* tetragonal terbium pyrogermanate: ML-r²SCAN static dielectric constant 10.9
* potassium calcium carbonate fluoride (KCa(CO3)F) (space group P-6c2, #188): ML-r²SCAN static dielectric constant 6.9
* Hf9Ti3Sn4O32 (space group Immm, #71): ML-r²SCAN static dielectric constant 34.2
* CoAlO3 (space group R-3c, #167): ML-r2SCAN+U static dielectric constant 10.5
* Rb2S2 (space group P-62m): ML-r2SCAN and r2SCAN+rVV10 static dielectric constant 5.07
* LiRuO3 (space group R3c, #161): ML-r2SCAN, with HSE06's ε∞ static dielectric constant 48.4
* Mg5Ga6O14 (space group P2_1/c, #14): ML-r²SCAN static dielectric constant 10.2
* Cd8Te7S (space group P-1, #2): ML-HSEsol static dielectric constant 10.2
* SrCaZn2F8 (space group I-4, #82): ML-r²SCAN static dielectric constant 11.9
* Ba5B3AsN4F12 (space group P21/m): ML-r²SCAN static dielectric constant 9.6
* Li3Tl2CuTe2Se (space group C222, #21): ML-r²SCAN static dielectric constant 33.9
* BTaO4 (space group C2/m, #12): ML-r²SCAN static dielectric constant 12.5
* Cs2MgCu2Cl6 (space group Cmm2): ML-r2SCAN and r2SCAN+rVV10 static dielectric constant 6.6
* KS3 (space group I4/mcm, #140): ML-r2SCAN, with HSE06's ε∞ static dielectric constant 6.31
* CsRbLaNdO4 (space group P-1, #2): ML-r²SCAN static dielectric constant 20.4
* InSi2P (space group Pnma, #62): ML-r2SCANh static dielectric constant 12.7
* Sr5Mo2N7 (space group P-1): ML-r²SCAN static dielectric constant 14.3
* BaSiBO4F (space group Cc, #9): ML-r²SCAN static dielectric constant 8.4
* YFeTi(AsO4)3 (space group R3c, #161): ML-r2SCAN+U and HSE06 static dielectric constant 13.0
* AgP3Se6 (space group R3, #146): ML-r²SCAN static dielectric constant 13.2
* CuInMo2O8 (space group C2/c): ML-r2SCAN and r2SCAN+rVV10 static dielectric constant 21.3
* Mg2Hf5O12 (space group P1, #1): ML-r²SCAN static dielectric constant 18.8
* Ag2SnO2S (space group Cmc2_1, #36): ML-r2SCAN and r2SCAN+rVV10 static dielectric constant 11.9
* Zn2HgGeTe4 (space group I-4, #82): ML-r2SCAN and r2SCAN+rVV10 static dielectric constant 17.9
* AgScOS (space group R3m, #160): ML-r²SCAN static dielectric constant 19.2
* Ba3Ho2O6 (space group I4/mmm, #139): ML-r²SCAN static dielectric constant 26.9
* KBa3CaSb5 (space group Fdd2, #43): ML-HSEsol static dielectric constant 15.4
* LiLuP4O12 (space group C2/c): ML-r²SCAN static dielectric constant 5.99
* RbGdTe2O8 (space group P2/c): ML-r2SCAN and HSE06 static dielectric constant 10.4
* Cs2KCr3S6 (space group Pmn2_1, #31): ML-r2SCAN and HSE06 static dielectric constant 9.3
* Cu2HgO4 (space group I4_1/a, #88): ML-r²SCAN static dielectric constant 15.6
* K2GdScS4 (space group P2/m, #10): ML-r²SCAN static dielectric constant 13.4